Estimated by a model fitted to DFT

cubic BAs (space group F-43m), interstitial chromium beside a carbon atom occupying an arsenic site by estimated HSE06 → binding energy with pair and constituents neutral 2.24 eV
bulk 2H-MoS2, nearest-neighbour pair of Be at a site normally held by Mo and a single Nb atom replacing Mo by estimated HSE06 → stabilization energy of the pair in Be_Mo(0) + Nb_Mo(-1) + h⁺ → Be_Mo–Nb_Mo(0) 0.37 eV
4H-SiC, Ga substituting for C in the first coordination shell of the C_i defect by ML-estimated HSE06 → complex binding energy for total charge +3 2.22 eV
monoclinic ZrO2, Se on O's site next to Se on O's site by surrogate HSE06 → binding energy, neutral complex from neutral partners 0.37 eV
baddeleyite-type HfO2, In at a site normally held by Hf in the first coordination shell of one Na atom in place of a host Hf atom by ML-estimated HSE06 → binding energy (positive if they attract) (In_Hf(-1) + Na_Hf(0) → In_Hf–Na_Hf(-1)) 0.63 eV
diamond-cubic Ge (space group Fd-3m), 1NN complex of one P atom in place of a host Ge atom with interstitial Li by surrogate HSE06 → pair binding energy for a Fermi level at mid-gap -0.38 eV
diamond cubic Si (space group Fd-3m), Ag_Si-C_Si pair by ML-HSE06 → binding energy for E_F pinned at mid-gap 0.77 eV
zinc-blende ZnSe (space group F-43m), Cl on Se's site next to Y on Zn's site by surrogate HSE06 → E_B (neutral) 0.17 eV
hexagonal La2O3, Be on La's site next to Ge on La's site by ML-predicted HSE06 → binding energy for E_F pinned at the conduction band's bottom -0.25 eV
β-Si3N4, complex of a single Sr atom replacing Si and Ga substituting for Si at nearest-neighbour separation by ML-HSE06 → binding energy of the neutral pair 0.9 eV
2H-WSe2 (space group P63/mmc), single Sn atom replacing W next to F substituting for Se by ML-estimated HSE06 → binding energy associated with F_Se(+1) + Sn_W(-2) → F_Se–Sn_W(-1) 1.68 eV
β-Ga2O3, 1NN complex of one K atom in an interstitial position with C at a site normally held by O by ML-HSE06 → Fermi-level-dependent binding energy at the conduction band's bottom 1.1 eV
wurtzite GaN, interstitial Co next to interstitial F by ML-HSE06 → binding energy (attraction positive) for Co_i(+2) + F_i(-1) → Co_i–F_i(+1) 1.42 eV
wurtzite AlN (space group P63mc), Mo-on-Al substitution paired with the Mn_Al substitutional defect at nearest-neighbour distance by ML-estimated HSE06 → binding energy of the +3 complex -0.21 eV
α-quartz GeO2, F on O's site next to Mn on Ge's site by ML-predicted HSE06 → energy released by the reaction F_O(+1) + Mn_Ge(-1) → F_O–Mn_Ge(0) 1.77 eV
2H-WS2 (space group P63/mmc), Al on W's site next to interstitial vanadium (V, which isn't a vacancy) by ML-predicted HSE06 hybrid DFT → complex binding energy (isolated defects minus complex) for Al_W²⁻ + vanadiumᵢ¹⁺ ⇌ (Al_W–vanadiumᵢ)¹⁻ 2.67 eV
zinc-blende InP, nearest-neighbour pair of the Cl interstitial and B substituting for In by ML-estimated HSE06 → pair binding energy (B_In(0) + Cl_i(+1) → B_In–Cl_i(+1)) 0.58 eV
zincite (ZnO), As_Zn-H_i pair by surrogate HSE06 → association energy for As_Zn(+3) + H_i(+1) → As_Zn–H_i(+4) -1.34 eV
rutile SnO2, Nb_Sn-Nb_Sn complex by estimated HSE06 → fixed-charge binding energy (q = +2) -0.18 eV
bixbyite Y2O3, nearest-neighbor pair of Ta substituting for Y and a F_O substitution by ML-estimated HSE06 → binding energy of the -2 complex 0.39 eV
periclase (magnesium monoxide), pair made of an oxygen vacancy defect and a vanadium interstitial defect by estimated HSE06 → binding energy of the complex ((Vac<sub>O</sub>-vanadium<sub>i</sub>)<sup>0</sup> formed from Vac<sub>O</sub><sup>0</sup> + vanadium<sub>i</sub><sup>0</sup>, positive means attraction) 1.21 eV
rhombohedral LaAlO3, Ga on the La sublattice next to substitutional Se on the O site by ML-predicted HSE06 → binding energy with the Fermi level at the conduction band's bottom 0.92 eV
zircon (ZrSiO4), first-neighbour pair formed by Li substituting for Si and the Ni_i defect by estimated HSE06 → defect-pair binding energy for Li_Si(0) + Ni_i(+2) → Li_Si–Ni_i(+2) 2.47 eV
α-quartz SiO2 (space group P3221), Nb on Si's site next to interstitial K by surrogate HSE06 → binding energy (positive if they attract) (Fermi level at the valence band's top) -0.74 eV